Approximate values from a learned model for materials that may not exist

| formula | symmetry | method | estimated band gap E_g [eV] |
|---|---|---|---|
| triclinic RbPb₂VCl₈ | P-1, triclinic | ML-DFT-HSE06 | 2.84 |